Estimates from a network trained on simulations for materials that may not exist (not calculations).

| Compound | Method | Remark | Result |
|---|---|---|---|
| amorphous Si61Al39 oxynitride with 33% N | ML-HSE | a learned potential made the glass | estimated electronic gap counting tail states 4.56 eV |
| non-crystalline Ge0.62Si0.27Sb0.11 | ML-r²SCAN+D3 | a learned potential made the glass | estimated band gap (tail states excluded) 1.38 eV |